Q: What does ML-r2SCAN+rVV10 with HSE06 band edges give for an Al (111) contact on cubic C (111) (remark: this method failed a lab check)?
A: The n-type Schottky barrier height is 4.2 eV.

Task: estimate the ML-hybrid DFT (HSE06) result for the point defect Se<sub>Zn</sub> in defect chalcopyrite ZnAl<sub>2</sub>Se<sub>4</sub> (remark: further charges may be stable).
Answer: (−/0) charge transition level above the VBM 2.1 eV

Q: What does ML-HSE06 + spin-orbit coupling give for In<sub>x</sub>Al<sub>1−x</sub>As (x = 0.8125)/Al<sub>x</sub>Ga<sub>1−x</sub>Sb (x = 0.0625) on InAs(001) (remark: this method failed a lab check)?
A: The valence band offset ΔE<sub>v</sub> (positive if lower in Al<sub>0.0625</sub>Ga<sub>0.9375</sub>Sb) is -0.6 eV.

Q: What does ML-r2SCAN with HSE06 band edges give for interstitial H in Ba2ZnGe2O7 in P-421m (in the growth that favours it most) (remark: further charges may be stable)?
A: The formation energy with the Fermi level at midgap is 0.6 eV.

Task: estimate the ML-r2SCAN with HSE06 band edges result for P vacancy in Ca3Si2P4 in P21/c (remark: further charges may be stable).
Answer: (0/+) charge transition level above the VBM 1.5 eV

Task: estimate the ML-HSE06 + spin-orbit coupling result for Si<sub>0.78125</sub>Ge<sub>0.09375</sub>Sn<sub>0.125</sub>/Ge on Si(001) (remark: this method failed a lab check).
Answer: conduction band offset ΔE<sub>c</sub> (positive if lower in Si<sub>0.78125</sub>Ge<sub>0.09375</sub>Sn<sub>0.125</sub>) 0.4 eV

Task: estimate the ML-HSE06 + spin-orbit coupling result for InAs<sub>1−x</sub>P<sub>x</sub> (x = 0.8125)/In<sub>x</sub>Al<sub>1−x</sub>As (x = 0.25) on GaSb(110) (remark: this method failed a lab check).
Answer: conduction band offset ΔE<sub>c</sub> (positive if lower in InAs<sub>0.1875</sub>P<sub>0.8125</sub>) 0.5 eV

Task: estimate the ML-r2SCAN+rVV10 result for Hf<sub>2</sub>WO<sub>7</sub> in P1.
Answer: estimated band-gap energy 2.6 eV

Q: What does ML-DFT (r2SCAN) give for CaZn<sub>7</sub> in P-6m2?
A: The average linear thermal expansion coefficient at 300 K is 22 ppm/K.

Q: What does ML-r2SCAN+rVV10 give for the neutral point defect V<sub>Br</sub> in La<sub>4</sub>AlBr<sub>3</sub> in R-3m (Br-rich growth conditions)?
A: The defect formation enthalpy ΔH<sub>f</sub> is 3.7 eV.

Q: What does ML-DFT (r2SCAN) give for La<sub>2</sub>RuIr<sub>3</sub>Ge<sub>4</sub> in P-4m2?
A: The shear modulus is 61 GPa.

Q: What does ML-r2SCAN+U give for RbLaMnWO<sub>6</sub> in P2<sub>1</sub>?
A: The electron band mass is 8 m_0.

Task: estimate the ML-DFT (r2SCAN) result for a-Si–Ga–O (23 at.% Si, 12.4 at.% Ga and 64.6 at.% O) (remark: a learned potential made the glass).
Answer: E<sub>form</sub> -2.7 eV/atom

Q: What does ML-r2SCAN+rVV10 give for amorphous Sn87Al13 oxide (remark: a learned potential made the glass)?
A: The dens. is 6.3 g/cm³.

Task: estimate the ML-hybrid DFT (HSE06) result for CsBeH<sub>3</sub>(20-1) surface in C2/m (from the bulk band edges).
Answer: ionization potential (IP) 5.4 eV

Q: What does ML-GW (G0W0@r2SCAN) give for Ag<sub>3</sub>NbTeSe<sub>3</sub> in R3m?
A: The estimated band-gap energy is 2.2 eV.

Task: estimate the ML-r2SCAN+rVV10 result for Sr (10-10) on top of LuS (100) (remark: this method failed a lab check).
Answer: W<sub>sep</sub> 0.7 J/m²

Task: estimate the ML-DFT (r2SCAN) result for KBaDy<sub>3</sub>Sb<sub>5</sub>Au<sub>4</sub>(001) surface in P1.
Answer: specific surface energy 0.4 J/m²

Q: What does an ML model of a learned potential give for a-BiGeSe (atomic ratio Bi:Ge:Se = 12:32:56)?
A: The dens. is 4.8 g/cm³.

Q: What does ML-r2SCAN+rVV10 give for monolayer MoSe2 on TiN(100)?
A: The unrelaxed work of separation W<sub>sep</sub> is 0.7 J/m².

Q: What does ML-DFT (r2SCAN) give for thallium in rhodium at 550 K?
A: The free energy change per solute atom on segregation from the bulk to grain boundaries is -0.8 eV.

Task: estimate the ML-r2SCAN+rVV10 with HSE06 band edges result for a VIr<sub>3</sub> (110) contact on tetragonal HfO<sub>2</sub> (101) (remark: this method failed a lab check).
Answer: n-type Schottky barrier height 2.6 eV

Task: estimate the ML-r2SCAN+rVV10 result for SrCa5Br12 in C2/m.
Answer: B<sub>0</sub> 16 GPa

Q: What does ML-r2SCAN+rVV10 with HSE06 band edges give for the point defect Sb<sub>Bi</sub> in BiCu<sub>2</sub>SbSe<sub>4</sub> in Pmn2<sub>1</sub> (at the defect's most favorable μ limit) (remark: further charges may be stable)?
A: The formation energy with the Fermi level at midgap is 0.1 eV.

Q: What does an ML model of the study of a defect (r2SCAN+rVV10, against HSE06's band edges, with one trapped carrier's self-interaction removed) give for N on Te's site in KSmTe2 in R-3m (remark: further charges may be stable)?
A: The defect formation energy at mid-gap under the most favorable growth conditions is 1.3 eV.

Q: What does ML-DFT (r2SCAN) give for Ba<sub>4</sub>LuRu<sub>3</sub>O<sub>12</sub> in Cm?
A: The m<sub>h</sub> is 11 m_0.

Q: What does ML-DFT (r2SCAN) give for the (10-10) surface of ZrNi2 in P63/mmc?
A: The specific surface energy is 2.1 J/m².

Q: What does ML-hybrid DFT (HSE06) give for CdZnSnTe4 in I-4?
A: The estimated band-gap energy is 1.4 eV.

Q: What does ML-r2SCANh give for BaC2N4H2 in C2/c (remark: without LO-TO splitting)?
A: The highest-frequency Γ mode without LO–TO splitting is 3455 cm^-1.

Q: What does ML-DFT (r2SCAN) give for NdCrOSe<sub>2</sub> in C2/m?
A: The ħω_p is 0.5 eV.

Task: estimate the ML-DFT (r2SCAN) result for a crystalline MoZrN<sub>2</sub> gate on a-HfO<sub>2</sub>, with 7 O/nm² at the interface (remark: a learned potential made the glass).
Answer: unrelaxed work of separation 4.1 J/m²

Q: What does ML-DFT (r2SCAN) give for Y<sub>2</sub>ZnGa<sub>2</sub> in C2/m?
A: The electrical resistivity at 300 K is 58 μΩ·cm.